At the ML-r2SCAN, against HSE06's band edges level, interstitial Hg in MgGeO3 (Cmcm) shows an ionisation energy of the defect's deepest level with respect to the closer band edge of 1.29 eV.